| crystal | space group | functional | remark | result |
|---|---|---|---|---|
| hexagonal Au2PdTe3 | P63/mmc | ML-r2SCAN | - | ΔEf -0.1 eV per atom |
| tetragonal Ta2Si(101) on a SiO2(100) (I-42d) substrate | - | ML-r²SCAN+rVV10 with HSE06 band edges | this method failed a lab check | Schottky barrier to the conduction band 3.0 eV |